Surrogate-model predictions

- P6_3/mmc NiSb (10-10) on top of Pnma HfSi (001): ML-estimated r²SCAN+rVV10 work of separation 1.75 J/m²
- Fm-3m NdTe(100) on Pmn21 Cu2MgSiS4(010): ML-estimated r²SCAN+rVV10 (remark: this method failed a lab check: work of separation) work of separation 0.56 J/m²
- Fm-3m TaN (100) on top of R-3m SnSb2Te4 (0001): ML-estimated r²SCAN+rVV10 (remark: this method failed a lab check: work of separation) work of separation 0.93 J/m²
- F-43m InP (110) on top of R-3m NiCl2 (0001): ML-estimated r²SCAN+rVV10 work of separation 0.22 J/m²
- Fm-3m LaH2 (110) on top of Pm-3m BaNbO3 (100): ML-estimated r²SCAN+rVV10 work of separation 1.45 J/m²
- P-31m Ta2N (10-10) on top of R-3 MgPdF6 (01-12): ML-estimated r²SCAN+rVV10 (remark: this method failed a lab check: work of separation) work of separation 5.98 J/m²
- C2/m Ca3V2O8 (201) on top of I4/mmm Bi2O2Se (112): ML-estimated r²SCAN+rVV10 work of separation 0.56 J/m²
- CuZn (110)/Li2SiO3 (100) (lithium metasilicate type) interface: ML-estimated r²SCAN+rVV10 (remark: this method failed a lab check: a work of adhesion's change between two substrates) work of separation 0.52 J/m²
- Fm-3m Al (100) on top of P-4m2 CdZnTe2 (001) [zincblende (100)]: ML-estimated r²SCAN+rVV10 (remark: this method failed a lab check: work of separation) work of separation 0.63 J/m²
- P63/mmc NiSb(10-10) on Fm-3m YB12(110): ML-estimated r²SCAN+rVV10 work of separation 2.13 J/m²
- P63/mmc C(0001) on I-42d CuAlS2(101): ML-estimated r²SCAN+rVV10 (remark: this method failed a lab check: work of separation) work of separation 0.28 J/m²
- Pnma LaAsTe (100) on top of P6_3mc ZnO (10-10): ML-estimated r²SCAN+rVV10 work of separation 1.16 J/m²
- Fm-3m PbSe (111) on top of Cmcm AgCuS (001): ML-estimated r²SCAN+rVV10 work of separation 0.45 J/m²
- Ca (111)/ThO2 (110) (fluorite type) interface: ML-estimated r²SCAN+rVV10 (remark: this method failed a lab check: a work of adhesion's change between two substrates) work of separation 1.04 J/m²
- P6_3/mmc AuSn (0001) on top of Fm-3m HfB12 (100): ML-estimated r²SCAN+rVV10 work of separation 2.46 J/m²
- P6_3/mmc Zr (0001) on top of P6/mmm ThIr5 (10-10): ML-estimated r²SCAN+rVV10 work of separation 5.51 J/m²
- Fm-3m AcH2 (110) on top of C2/m Ni3Sn4 (001): ML-estimated r²SCAN+rVV10 work of separation 1.55 J/m²
- I41md TaP(101) on R-3m Bi(0001): ML-estimated r²SCAN+rVV10 work of separation 1 J/m²
- P6/mmm HfB2 (0001) on top of F-43m ZnTe (111)B: ML-estimated r²SCAN+rVV10 (remark: this method failed a lab check: work of separation) work of separation 2.42 J/m²
- Fm-3m ThO2 (110) on top of Pnma SrTa2O6 (100): ML-estimated r²SCAN+rVV10 work of separation 1.47 J/m²
- Ag (001)/VN (110) (rock salt type) interface: ML-estimated r²SCAN+rVV10 (remark: this method has passed no lab check, and failed one on pairs that react) work of separation 1.97 J/m²
- I4/m Nb5Te4 (100) on top of P-3m1 Li2CeP2 (0001): ML-estimated r²SCAN+rVV10 (remark: this method failed a lab check: work of separation) work of separation 0.23 J/m²
- P6_3/mmc Ru (0001) on top of P4/nmm BaHI (001): ML-estimated r²SCAN+rVV10 (remark: this method failed a lab check: work of separation) work of separation 0.88 J/m²
- Pm-3m LaCd (100) on top of I-42d MgGeP2 (100): ML-estimated r²SCAN+rVV10 (remark: this method failed a lab check: work of separation) work of separation 3.28 J/m²